intermetallic RhPdPt₆ in P4/mmm was studied in ML-r2SCAN, where its shear modulus equals 77 GPa.
TiN₂ (titanium dinitride) in P6̄m2 was studied in ML-r2SCAN, where its shear modulus equals 108 GPa.
intermetallic YAgIn₅ in P4/mmm was studied in ML-r2SCAN, where its shear modulus equals 17.7 GPa.
Within ML-r2SCAN, intermetallic Ba₂SrMg₉ in R3̄m is found to have a shear modulus of 14.5 GPa.
Within ML-r2SCAN, YHf3Mg4Ir6 in P-1 is found to have a shear modulus of 62 GPa.
Within ML-r²SCAN+U, Ge4 Li3 Mn8 Na1 O16 in P1 is found to have a shear modulus of 23.2 GPa.
Cs4K2TiRuBr12 in Ima2 was studied in ML-r²SCAN+U, where its shear modulus equals 6.0 GPa.
Within ML-r²SCAN+rVV10, the barium cerium arsenide BaCeAs₂ in Fd3̄m is found to have a shear modulus of 32.8 GPa.